Machine-learning estimates, not calculations

* tetragonal rutile O2Sn, In on the Sn site complexed with Te on the O site: surrogate HSE06 (remark: shallow levels aren't counted) transition level below conduction band (+1/-1) 1.12 eV
* O4SiZr in I4_1/amd, F on the O site complexed with Sr on the Si site: ML-predicted HSE06 (remark: shallow levels aren't counted) transition level below conduction band (0/-1) 4.6 eV
* MgO in Fm-3m, Ge on the Mg site complexed with Li on the Mg site: ML-HSE06 (remark: shallow levels aren't counted) transition level below conduction band (-1/-2) 0.04 eV
* c-Si, Cr at an interstitial site complexed with Cu at an interstitial site: surrogate HSE06 (remark: shallow levels aren't counted) transition level below conduction band (+2/+1) 0.79 eV
* HfO2 in Pca2_1, Li on the Hf site complexed with W on the Hf site: ML-estimated HSE06 (remark: shallow levels aren't counted) transition level below conduction band (-3/-4) 0.79 eV
* wurtzite GaN in P63mc, F on N's site next to interstitial Cr: ML-predicted HSE06 (remark: shallow levels aren't counted) transition level below conduction band (+3/+2) 1.94 eV
* α-quartz GeO2 in P3_121, C on the O site complexed with vanadium at an interstitial site: ML-HSE06 (remark: shallow levels aren't counted) transition level below conduction band (+2/+1) 3.5 eV
* wurtzite AlN in P6_3mc, Ta on the Al site complexed with Cr at an interstitial site: ML-HSE06 (remark: shallow levels aren't counted) transition level below conduction band (+1/0) 1.4 eV
* monoclinic O2Zr, Se on the O site complexed with Te on the O site: ML-predicted HSE06 (remark: shallow levels aren't counted) transition level below conduction band (+6/+4) 4.38 eV
* cubic TeZn, Te monovacancy complexed with O at an interstitial site: ML-estimated HSE06 (remark: shallow levels aren't counted) transition level below conduction band (+2/0) 1.31 eV
* θ-Al2O3, Hf on the Al site complexed with Te on the O site: estimated HSE06 (remark: shallow levels aren't counted) transition level below conduction band (+4/+3) 6.35 eV
* hafnon (HfO4Si), Ta on the Hf site complexed with Ti on the Hf site: estimated HSE06 (remark: shallow levels aren't counted) transition level below conduction band (-1/-2) 1.21 eV
* zinc-blende AsGa, Cd on the Ga site complexed with a Ga monovacancy: ML-estimated HSE06 (remark: shallow levels aren't counted) transition level below conduction band (0/-2) 0.84 eV
* ordered Hf0.5Zr0.5O2 in Pc, C on the Zr site complexed with Cu on the Hf site, atomically ordered alloy: ML-estimated HSE06 (remark: shallow levels aren't counted) transition level below conduction band (-5/-7) 0.22 eV
* Si2N2O in Cmc21, Li on Si's site next to N on O's site: ML-estimated HSE06 (remark: shallow levels aren't counted) transition level below conduction band (-3/-4) 2.13 eV
* bixbyite In2O3, As on the O site complexed with Mn at an interstitial site: surrogate HSE06 (remark: shallow levels aren't counted) transition level below conduction band (+4/+3) 1.84 eV
* hexagonal BN, Se on the N site complexed with a B monovacancy: ML-estimated HSE06 (remark: shallow levels aren't counted) transition level below conduction band (+1/0) 4.71 eV
* C in Fd-3m, Ag on C's site next to O on C's site: ML-HSE06 (remark: shallow levels aren't counted) transition level below conduction band (-1/-2) 1.66 eV
* 4H-SiC in P63mc, Sc on C's site next to interstitial Be: ML-HSE06 (remark: shallow levels aren't counted) transition level below conduction band (+1/-1) 0.36 eV
* anatase (O2Ti), Hf on the Ti site complexed with Si on the O site: ML-predicted HSE06 (remark: shallow levels aren't counted) transition level below conduction band (0/-1) 0.47 eV